# ML estimates (not simulated directly)

| Formula | Theory | Remark | Tensile modulus [GPa] |
|---|---|---|---|
| Sn–In–Zr–O glass (19.1 at.% Sn, 8 at.% In, 7.6 at.% Zr and 65.3 at.% O) | ML-r2SCAN+rVV10 | a learned potential made the glass | 125 |
| MoNiB glass (atomic ratio Mo:Ni:B = 33:22:45) | ML-DFT-r2SCAN | a learned potential made the glass; the modulus is about 15% above a fully relaxed glass's | 245 |
| Bi–Na–Hf–O glass (22.9 at.% Bi, 21 at.% Na, 3.8 at.% Hf and 52.4 at.% O) | ML-r2SCAN+rVV10 | a learned potential made the glass | 41.3 |
| amorphous As91C9 oxide | ML-r2SCAN+rVV10 | a learned potential made the glass | 43.0 |
| W–Mg–O glass (22.4 at.% W, 5.2 at.% Mg and 72.4 at.% O) | ML-r2SCAN+rVV10 | a learned potential made the glass | 41.4 |
| Hf–Nb–K–O glass (14.6 at.% Hf, 12.9 at.% Nb, 7.3 at.% K and 65.2 at.% O) | ML-r2SCAN+rVV10 | a learned potential made the glass | 78 |
| Si–Zr–O–N glass (40.1 at.% Si, 2.1 at.% Zr, 4.6 at.% O and 53.2 at.% N) | ML-r2SCAN+rVV10 | a learned potential made the glass | 239 |
| SnSiP glass (atomic ratio Sn:Si:P = 6:26:68) | ML-r2SCAN+rVV10 | a learned potential made the glass | 49.0 |
| In–Sn–Zn–Si–O glass (20.7 at.% In, 9.4 at.% Sn, 7 at.% Zn, 2 at.% Si and 60.9 at.% O) | ML-r2SCAN+rVV10 | a learned potential made the glass | 109 |
| Hf–Ga–O glass (21.7 at.% Hf, 13.9 at.% Ga and 64.3 at.% O) | ML-r2SCAN+rVV10 | a learned potential made the glass | 135 |
| Al–Hf–O–N glass (23 at.% Al, 21.2 at.% Hf, 13.4 at.% O and 42.4 at.% N) | ML-r2SCAN+rVV10 | a learned potential made the glass | 182 |
| amorphous Zn66Cr34 oxide | ML-r2SCAN+rVV10 | a learned potential made the glass | 71 |